# Output of a DFT surrogate for real and hypothetical materials (not calculations)

With ML-r²SCAN+rVV10, we obtain for PtAlTe4 [C2/m] an energy of formation of -0.37 eV per atom.
Calculations on 1L-GaTe on a Pd (100) electrode with ML-r²SCAN+rVV10 yield a unrelaxed work of separation of 1.57 J/m².